Machine-learning estimates, not calculations

Task: estimate the surrogate r2SCAN+rVV10 result for cubic HoTl(110) deposited on bcc Nb(100).
Answer: work of separation per unit area 2.91 J/m2

Task: estimate the surrogate r2SCAN+rVV10 result for Pm-3m LaB6(111) on Fm-3m CdF2(111) (remark: this method failed a lab check: work of separation).
Answer: work of separation per unit area 0.95 J/m2

Q: What does surrogate r2SCAN+rVV10 give for the B-terminated ZrB2(0001) (aluminium diboride structure)/Au(111) interface (remark: this method has passed no lab check, and failed one on pairs that react)?
A: The interface separation energy is 2.75 J/m2.

Task: estimate the surrogate r2SCAN+rVV10 result for MAX-phase Ti2GaN(0001) deposited on tetragonal Hf2Ge(211).
Answer: work of separation per unit area 4.06 J/m2

Task: estimate the surrogate r2SCAN+rVV10 result for C49 ZrSi2(001) deposited on tetragonal CuAl2(211).
Answer: work of separation per unit area 2.32 J/m2

Task: estimate the surrogate r2SCAN+rVV10 result for fcc Au(100) deposited on rutile CoF2(110) (remark: this method failed a lab check: work of separation).
Answer: work of separation per unit area 0.74 J/m2

Q: What does surrogate r2SCAN+rVV10 give for cubic SrHg(100) deposited on orthorhombic BaMgF4(010) (remark: this method failed a lab check: work of separation)?
A: The work of separation per unit area is 0.67 J/m2.

Q: What does surrogate r2SCAN+rVV10 give for hcp Er(0001) deposited on CsCl-type TmTl(111)?
A: The work of separation per unit area is 2.36 J/m2.

Q: What does surrogate r2SCAN+rVV10 give for hexagonal GaS(0001) deposited on trigonal SiO2(10-10)?
A: The work of separation per unit area is 0.27 J/m2.

Q: What does surrogate r2SCAN+rVV10 give for marcasite-type OsSb2(110) deposited on PbFCl-type BaHCl(001)?
A: The work of separation per unit area is 0.33 J/m2.

Q: What does surrogate r2SCAN+rVV10 give for Fm-3m Cs2TeBr6(100) on C2/m PaOBr3(10-1)?
A: The work of separation per unit area is 0.2 J/m2.

Task: estimate the surrogate r2SCAN+rVV10 result for tetragonal V3B2(110) deposited on orthorhombic LaScO3(001) (remark: this method failed a lab check: work of separation).
Answer: work of separation per unit area 2.66 J/m2

Task: estimate the surrogate r2SCAN+rVV10 result for cubic LaSn3(100) deposited on bcc Li(100).
Answer: work of separation per unit area 1.92 J/m2

Task: estimate the surrogate r2SCAN+rVV10 result for cubic YZn(111) deposited on perovskite Ti3AlC(100).
Answer: work of separation per unit area 3.01 J/m2

Task: estimate the surrogate r2SCAN+rVV10 result for B2 YAg(111) deposited on pyrite-type PdAs2(111).
Answer: work of separation per unit area 3.74 J/m2

Task: estimate the surrogate r2SCAN+rVV10 result for R-3m PdCoO2(01-12) on P63/mmc Hf2S(10-12).
Answer: work of separation per unit area 3.87 J/m2